crystal; space group; method; formation energy [eV per atom]
Ga2NpF6; P-3m1; ML-r2SCAN+rVV10; -2.96
BaNiPtAl; R3m; ML-DFT-r2SCAN; -0.66